Surrogate-model predictions

At the ML-predicted r2SCAN+rVV10 level, orthorhombic PtGe2(110) on tetragonal CuAu(001) shows a work of interfacial separation of 2.85 J/m2.

According to ML-predicted r2SCAN+rVV10, CrSi2-type TaGe2(10-11) on hexagonal LiPd(10-11) has a work of interfacial separation of 2.75 J/m2.

At the ML-predicted r2SCAN+rVV10 level, Fm-3m Co2FeAl(110) on Pm-3m Ti3InN(110) shows a work of interfacial separation of 4.54 J/m2.

At the ML-predicted r2SCAN+rVV10 level, face-centered cubic Au(111) on hexagonal Sc5Si3(10-10) shows a work of interfacial separation of 3.54 J/m2.

At the ML-predicted r2SCAN+rVV10 level, monoclinic Nb2Se(100) on orthorhombic Te2SO7(010) (remark: this method failed a lab check: work of separation) shows a work of interfacial separation of 0.56 J/m2.

At the ML-predicted r2SCAN+rVV10 level, tetragonal CaHI(001) on tetragonal PrOCl(001) shows a work of interfacial separation of 0.37 J/m2.

At the ML-predicted r2SCAN+rVV10 level, orthorhombic TiSi(001) on rhombohedral ZnPdF6(0001) (remark: this method failed a lab check: work of separation) shows a work of interfacial separation of 4.29 J/m2.

At the ML-predicted r2SCAN+rVV10 level, cubic Pd16S7(110) on cubic YZn(100) shows a work of interfacial separation of 4.25 J/m2.

At the ML-predicted r2SCAN+rVV10 level, I4/mcm Ta2Ni(211) on Pnnm CaCl2(110) (remark: this method failed a lab check: work of separation) shows a work of interfacial separation of 0.77 J/m2.

According to ML-predicted r2SCAN+rVV10, the interface between La(111) and ZnTiO3(0001) (remark: this method failed a lab check: a work of adhesion's change between two substrates) has a work of separation (WoS) of 2.21 J/m2.

At the ML-predicted r2SCAN+rVV10 level, C49 HfGe2(010) on cubic Ge(100) (remark: this method failed a lab check: work of separation) shows a work of interfacial separation of 1.79 J/m2.

According to ML-predicted r2SCAN+rVV10, P-6m2 WC(10-10) on R-3 CaPdF6(11-20) (remark: this method failed a lab check: work of separation) has a work of interfacial separation of 1.26 J/m2.

At the ML-predicted r2SCAN+rVV10 level, cubic TaIr3(111) on tetragonal Mo5Ge3(101) shows a work of interfacial separation of 4.7 J/m2.

At the ML-predicted r2SCAN+rVV10 level, rhombohedral NaInS2(10-11) on rhombohedral YOF(01-12) shows a work of interfacial separation of 0.59 J/m2.

According to ML-predicted r2SCAN+rVV10, cubic Nb3Al2C(110) on tetragonal SrMoO4(101) (remark: this method failed a lab check: work of separation) has a work of interfacial separation of 1.2 J/m2.

At the ML-predicted r2SCAN+rVV10 level, rhombohedral RbLaO2(10-14) on hexagonal CaP(10-10) shows a work of interfacial separation of 1.01 J/m2.

At the ML-predicted r2SCAN+rVV10 level, cubic RuAl(100) on FeSi-type PdGa(100) shows a work of interfacial separation of 3.97 J/m2.

According to ML-predicted r2SCAN+rVV10, TiAl3-type NbGa3(001) on cubic Nb3Ge(100) has a work of interfacial separation of 3.59 J/m2.

According to ML-predicted r2SCAN+rVV10, I-42d ZnSnAs2(110) on F-43m CdS(110) has a work of interfacial separation of 1.28 J/m2.

At the ML-predicted r2SCAN+rVV10 level, tetragonal NbP(001) on trigonal PtSe2(0001) shows a work of interfacial separation of 2.47 J/m2.

According to ML-predicted r2SCAN+rVV10, P63/mmc Ti(0001) on R-3m MgAl2Se4(0001) (remark: this method failed a lab check: work of separation) has a work of interfacial separation of 0.95 J/m2.

According to ML-predicted r2SCAN+rVV10, tetragonal TaRu(101) on hexagonal Hf5Si3(10-10) has a work of interfacial separation of 4.68 J/m2.

At the ML-predicted r2SCAN+rVV10 level, cubic NbRuSb(110) on tetragonal CdSnP2(101) shows a work of interfacial separation of 1.89 J/m2.

According to ML-predicted r2SCAN+rVV10, Im-3m W(111) on Fddd TiGe2(010) has a work of interfacial separation of 4.17 J/m2.